Predictions of a model fitted to DFT for possibly hypothetical materials (not simulated directly):

monoclinic Bi16IrSb15Pt47Br (space group Cm); ML-r2SCAN+rVV10; lead of parallel spins over the best other order 0 meV per magnetic atom
rhombohedral Zr4NiCu3 (space group R-3m); ML-r2SCAN meta-GGA; absorption of a small sphere in water (700 to 1350 nm) 5.81 μm²/μm³
tetragonal NiCo3S4 (space group I-42m); ML-r2SCAN+rVV10; states at Fermi level 0.421 per eV per atom
VSi2 on 3C-SiC(110); ML-r2SCAN with HSE06 band edges (remark: this method failed a lab check); hole barrier 1.64 eV